Machine-learning estimates, not calculations

ML-HSE06 predicts that N on C's site next to Ta on Si's site in 4H-SiC has a fixed-charge binding energy (q = 0) of 1.36 eV.

ML-estimated HSE06 gives a single Al atom replacing Hf paired with one O atom in an interstitial position at nearest-neighbour distance in monoclinic HfO2 an energy released by the reaction Al_Hf(-1) + O_i(-2) → Al_Hf–O_i(-3) of 0.03 eV.